# Neural-network predictions for possibly hypothetical materials (not calculations)

Task: estimate the ML-r2SCAN result for BaLuYSn2Se (R-3m, rhombohedral).
Answer: plasma frequency ωp 2.3 eV

Task: estimate the ML-r2SCAN result for SrAuGa3 (Cmcm, orthorhombic).
Answer: plasma frequency ωp 5.2 eV

Q: What does ML-r2SCAN give for SrCuAgSi2 (I-4m2, tetragonal)?
A: The plasma frequency ωp is 5.6 eV.

Task: estimate the ML-r2SCAN result for Zr4Hf2TaWOs8 (C2/m, monoclinic).
Answer: Drude plasma frequency calculated with r2SCAN 3.9 eV

Task: estimate the ML-r2SCAN result for Y5SbS4 (Immm).
Answer: plasma frequency ωp 4.9 eV

Task: estimate the ML-r2SCAN result for BaInGe3Pt2 (P41212).
Answer: plasma frequency ωp 2.9 eV

Q: What does ML-r2SCAN give for Hf2NbAgC (P4/mmm, tetragonal)?
A: The plasma frequency ωp is 3.8 eV.

Q: What does ML-r2SCAN give for UZr3Tc4 (Pmmm)?
A: The plasma frequency ωp is 5.0 eV.

Task: estimate the ML-r2SCAN result for NbTiP2 (P63mc).
Answer: plasma frequency ωp 3.6 eV

Task: estimate the ML-r2SCAN result for MgZr4Au5 (P4/mmm, tetragonal).
Answer: Drude plasma frequency calculated with r2SCAN 5.2 eV

Task: estimate the ML-r2SCAN+rVV10 result for In4TeSe5 (Imma).
Answer: plasma frequency ωp 0.6 eV

Q: What does ML-r2SCAN give for CaPdGe (Pnma)?
A: The plasma frequency ωp is 3.9 eV.

Q: What does ML-r2SCAN give for La2Sb2Ag (P4/mbm)?
A: The plasma frequency ωp is 2.4 eV.

Q: What does ML-r2SCAN give for GdRuSb (P63/mmc)?
A: The plasma frequency ωp is 3.9 eV.

Task: estimate the ML-r2SCAN result for HfNiRuPt (Pm, monoclinic).
Answer: plasma frequency ωp 4.1 eV

Q: What does ML-r2SCAN give for TaCo3Ru3Au (P-42m, tetragonal)?
A: The plasma frequency ωp is 3.6 eV.

Q: What does ML-r2SCAN give for Nd4In5Ge5Pd3Au3 (R3m, rhombohedral)?
A: The plasma frequency ωp is 3.1 eV.

Task: estimate the ML-r2SCAN+U result for YV3Ti4O12 (Im-3).
Answer: plasma frequency ωp 1.1 eV

Task: estimate the ML-r2SCAN result for Sc4FeGa (C2/c).
Answer: plasma frequency ωp 1.7 eV

Task: estimate the ML-r2SCAN, from the Fermi surface result for CoIr2Be (P4/mmm, tetragonal).
Answer: average plasma frequency 6.2 eV

Q: What does ML-r2SCAN give for Zr5AlPb3 (P63/mcm, hexagonal)?
A: The plasma frequency ωp is 2.6 eV.

Task: estimate the ML-r2SCAN result for Fe2IrB2 (Cmc21).
Answer: plasma frequency ωp 3.0 eV

Q: What does ML-r2SCAN give for Y4Mn2Ga17Au5 (P-6m2, hexagonal)?
A: The plasma frequency ωp is 3.1 eV.

Task: estimate the ML-r2SCAN result for NiRuP (P-62m, hexagonal).
Answer: plasma frequency ωp 2.9 eV